Calculated results with some random noise added

{"compound": "diamond-cubic Ge", "space_group": "Fd-3m", "system": "interstitial F", "method": "approximate HSE06", "trap depth E_c − E_t (1+/1-) [eV]": 0.21}
{"compound": "monoclinic Ga₂O₃", "system": "Li at the Ga position complexed with Hf at the Ga position", "method": "approximate HSE06", "trap depth E_c − E_t (0/1-) [eV]": 2.6}
{"compound": "tetragonal ZrSiO₄", "space_group": "I4₁/amd", "system": "La at the Zr position complexed with Al at the Si position", "method": "approximate HSE06", "remark": "Al_Si–La_Zr(+2) can rearrange into a lower defect; the host may rearrange around Al_Si–La_Zr(+2); the host may rearrange around Al_Si–La_Zr(+1)", "trap depth E_c − E_t (2+/1+) [eV]": 6.46}